# Estimates from a network trained on simulations

[ML-r²SCAN+U+rVV10 shifted to the HSE06 gap] trigonal Tl3CaMn2Cl9 (P-3m1): α_direct at λ = 589 nm = 0.0 per μm
[ML-r²SCAN+rVV10 shifted to the HSE06 gap] monoclinic Tl6BrCl5 (C2/m): α_direct at λ = 589 nm = 0.0 per μm